Machine-learning estimates, not calculations

Al2O3 (alumina) [C2/m], P_i diffusion, θ-phase, +3 charge state
functional: ML-predicted r2SCAN meta-GGA
migration barrier: 1.86 eV